ML-r²SCAN+rVV10 predicts that Mg4Pt2AlSi (space group P-6m2) has an estimated band gap of 0.00 eV.

ML-r²SCAN predicts that Tl3PbAl7O13 (space group R3c) has an estimated band gap of 3.70 eV.